Neural-network predictions (not calculations):

We ran ML-r2SCAN meta-GGA on triclinic Ac2Zn3O6 in P-1 and found that its electronic polarisability is 20.3 Å³ per formula unit.
When Cu3VSe4 in P-43m (at 300 K) is calculated with ML-r2SCAN+rVV10, the lattice thermal conductivity is 7.7 W/(m K).
We ran ML-r2SCAN meta-GGA on rhombohedral AuWIrVNbBe in R3m and found that its interband ε2 (1 eV) is 46.1.
When rhombohedral Lu4GeMo3O14 in R3 is calculated with ML-r2SCAN+U, the vibrational free energy (50 K) is 65.1 meV/atom.